Surrogate-model predictions

{"formula": "Fm-3m CaS(100) on R-3m CdCl2(0001)", "xc": "surrogate r2SCAN+rVV10", "work of separation [J/m²]": 0.24}
{"formula": "magnesium silicide (110)/magnesium germanide (110) stack", "xc": "surrogate r2SCAN+rVV10", "work of separation [J/m²]": 2.03}
{"formula": "V8N(100)/indium(101) stack", "xc": "surrogate r2SCAN+rVV10", "work of separation [J/m²]": 2.94}
{"formula": "hexagonal lanthanum(0001)/tantalum phosphide (103) stack", "xc": "surrogate r2SCAN+rVV10", "work of separation [J/m²]": 2.87}
{"formula": "Cu3Sn(100)/arsenic(0001) stack", "xc": "surrogate r2SCAN+rVV10", "work of separation [J/m²]": 0.86}
{"formula": "silicon ditelluride (10-10)/scandium diboride (10-11) stack", "xc": "surrogate r2SCAN+rVV10", "work of separation [J/m²]": 1.57}
{"formula": "Pm-3m Cu3Au(110) on I41/amd TiO2(101)", "xc": "surrogate r2SCAN+rVV10", "remark": "this method failed a lab check: work of separation", "work of separation [J/m²]": 0.98}
{"formula": "P63/mmc Be(0001) on Fd-3m HfMo2(100)", "xc": "surrogate r2SCAN+rVV10", "work of separation [J/m²]": 3.83}